# Learned estimates of DFT results (not calculations)

Calculations on the (100) surface of ThMo2Ge2C (space group P4/mbm) with ML-r2SCAN+rVV10 yield a workfunction of 4.00 eV.
With ML-r2SCAN, we obtain for tetragonal Ru2Pd (space group I4/mmm, No. 139) an estimated energy band gap of 0.00 eV.
Calculations on Ge–Si–As–Se–S glass (31 at.% Ge, 10 at.% Si, 15 at.% As, 4 at.% Se and 40 at.% S) with ML-r2SCAN+D3 (remark: a learned potential made the glass) yield a formation energy per atom (ΔEf) of -0.21 eV per atom.
With ML-r2SCAN+rVV10, we obtain for NiGe(001) grown on ZrSe3(001) (remark: this method failed a lab check) a work of separation per unit area of 0.82 J m-2.